According to ML-r²SCAN, LaGa2Si (Cmcm) has an intensity reflection coefficient at 550 nm of 59.6 %.

According to ML-r²SCAN, DyIr3Si2 (P6/mmm) has an intensity reflection coefficient at 550 nm of 57.3 %.

At the ML-r²SCAN level, the zinc aluminum silicide Zn8AlSi2 (Immm, orthorhombic) shows an intensity reflection coefficient at 550 nm of 76.4 %.

According to ML-r²SCAN, the Fe-V-Al compound FeV2Al4 (I4/mmm, tetragonal) has an intensity reflection coefficient at 550 nm of 51.2 %.

At the ML-r²SCAN level, Zr3Be2Nb9V (C2/c) shows an intensity reflection coefficient at 550 nm of 59.0 %.

At the ML-r²SCAN level, the Cu-In-Co compound CuInCo (F-43m, cubic) shows an intensity reflection coefficient at 550 nm of 60.3 %.

According to ML-r²SCAN, the Ir-Pd-Pt compound IrPd16Pt3 (P-3, trigonal) has an intensity reflection coefficient at 550 nm of 72.3 %.

According to ML-r2SCAN+rVV10, the tin bismuth arsenide Sn2BiAs (R-3m, rhombohedral) has an intensity reflection coefficient at 550 nm of 86.8 %.

According to ML-r²SCAN, Ni5BP (P4/mmm, tetragonal) has an intensity reflection coefficient at 550 nm of 59.4 %.

According to ML-r²SCAN, the Y-Fe-Rh compound Y2Fe3Rh (P4mm, tetragonal) has an intensity reflection coefficient at 550 nm of 55.2 %.

According to ML-r²SCAN, Ti2SiSn3 (P4/mmm) has an intensity reflection coefficient at 550 nm of 54.4 %.

At the ML-r²SCAN level, the Cr-Co-Ir compound CrCo6Ir (I4/mmm, tetragonal) shows an intensity reflection coefficient at 550 nm of 63.2 %.

At the ML-r²SCAN level, ErHf2Sn (Cmcm) shows an intensity reflection coefficient at 550 nm of 50.3 %.

According to ML-r²SCAN, the gadolinium zinc tantalum germanide Gd2ZnTa3Ge4 (P-4m2, tetragonal) has an intensity reflection coefficient at 550 nm of 48.3 %.

According to ML-r²SCAN, the Ca-Mg-Ga compound CaMg2Ga (P4/nmm, tetragonal) has an intensity reflection coefficient at 550 nm of 72.5 %.

At the ML-r²SCAN level, Au5Ge2 (R3m) shows an intensity reflection coefficient at 550 nm of 64.4 %.